Machine-learning estimates, not calculations

β-Ga2O3, As_Ga-As_Ga complex / estimated HSE06 / pair binding energy at total charge 0 0.26 eV
4H-SiC (space group P63mc), P on C's site next to a vacancy of Si / surrogate HSE06 / binding energy (positive if they attract) (P_C(+1) + v_Si(-3) → P_C–v_Si(-2)) 3.43 eV
diamond cubic Si, complex of S on the Si site and a Na_i interstitial / ML-HSE06 / binding energy (positive if they attract) (Fermi level at the valence band's top) -0.68 eV
θ-Al2O3, Se_O-C_i pair / ML-estimated HSE06 / neutral binding energy 0.38 eV